Machine-learning estimates, not calculations

formula, method, remark, work of separation [J/m^2]
zinc-blende ZnTe(110)/tetragonal Ba2CaWO6(001), ML-predicted r2SCAN+rVV10, -, 0.54
cubic Fe3O4(100)/cubic NiAl(110), ML-predicted r2SCAN+rVV10, -, 1.81
cubic LaH2(111)/4H SiC(0001)B, ML-predicted r2SCAN+rVV10, this method failed a lab check: work of separation, 3.09
fluorite-type NiSi2(111)/body-centered tetragonal In(001), ML-predicted r2SCAN+rVV10, -, 1.42
tetragonal TiH2(101)/bcc Ta(100), ML-predicted r2SCAN+rVV10, -, 3.28
cubic ZrC(100)/tetragonal Ag2BaGeS4(001), ML-predicted r2SCAN+rVV10, this method failed a lab check: work of separation, 0.93
B27-TiB(101)/emplectite BiCuS2(001), ML-predicted r2SCAN+rVV10, this method failed a lab check: work of separation, 3.42
orthorhombic FeAl3Si2(110)/cubic Ir(100), ML-predicted r2SCAN+rVV10, -, 5.3
P63/mmc Ti2GaN(0001) on Pna21 BeSiN2(010), ML-predicted r2SCAN+rVV10, this method failed a lab check: work of separation, 3.46
cubic V3Ge(110)/cubic NiAl(110), ML-predicted r2SCAN+rVV10, -, 4.25
rhombohedral Ni3Se2(10-11)/zinc-blende ZnTe(110), ML-predicted r2SCAN+rVV10, this method failed a lab check: work of separation, 0.61
rhombohedral Ni3Se2(10-11)/cubic CaS(100), ML-predicted r2SCAN+rVV10, this method failed a lab check: work of separation, 0.85
L12 VIr3(100)/cubic FeNi3(100), ML-predicted r2SCAN+rVV10, -, 5.72
P2/c InNbO4(010) on Pnma Sr3SiO(100), ML-predicted r2SCAN+rVV10, -, 1.44
cubic Sc3InN(110)/AlB2-type YbSi2(10-11), ML-predicted r2SCAN+rVV10, -, 1.86
tetragonal Hf3Si2(100)/monoclinic NbSb2(001), ML-predicted r2SCAN+rVV10, -, 3
fcc Ac(111)/hexagonal In2Se3(10-10), ML-predicted r2SCAN+rVV10, this method failed a lab check: work of separation, 2.04
tetragonal NbAs(001)/rhombohedral ScBO3(10-14), ML-predicted r2SCAN+rVV10, this method failed a lab check: work of separation, 1.52
C2/m Nb6C5(110) on P-3m1 Ni2In3(10-10), ML-predicted r2SCAN+rVV10, -, 3.29
Si3N4(10−10) (α-silicon nitride structure)–CuPd(110) interface, ML-predicted r2SCAN+rVV10, this method failed its lab check, 2.3
Pm-3m ScAl3(110) on Pnma P2O5(100), ML-predicted r2SCAN+rVV10, this method failed a lab check: work of separation, 0.6
hexagonal Dy(10-10)/hexagonal Hf3Al3C5(0001), ML-predicted r2SCAN+rVV10, -, 2.86
rock-salt NdSb(100)/cubic GaAs(100), ML-predicted r2SCAN+rVV10, this method failed a lab check: work of separation, 0.97
Cmcm TaB(010) on Fm-3m BaTe(100), ML-predicted r2SCAN+rVV10, this method failed a lab check: work of separation, 1.48
tetragonal Ti5Te4(100)/orthorhombic Sc2S3(001), ML-predicted r2SCAN+rVV10, this method failed a lab check: work of separation, 0.75
ZnF2(110) (rutile type)–Al(001) interface, ML-predicted r2SCAN+rVV10, this method failed a lab check: a work of adhesion's change between two substrates, 0.64
fcc Ag(100)/cubic YP(100), ML-predicted r2SCAN+rVV10, -, 1.37
cubic CdTe(110)/antiperovskite Na3OCl(110), ML-predicted r2SCAN+rVV10, -, 0.65
hexagonal HfB2(10-11)/bcc W(110), ML-predicted r2SCAN+rVV10, -, 4.95
tetragonal TiAlN2(001) [rock salt (100)]/tetragonal BaCu2O2(001), ML-predicted r2SCAN+rVV10, this method failed a lab check: work of separation, 1.86
MoO2(100) (tugarinovite type)–Rh(111) interface, ML-predicted r2SCAN+rVV10, "this method has passed no lab check, and failed one on pairs that react", 2.14
cubic Nb3Sn(110)/β-In2S3(001), ML-predicted r2SCAN+rVV10, this method failed a lab check: work of separation, 3.06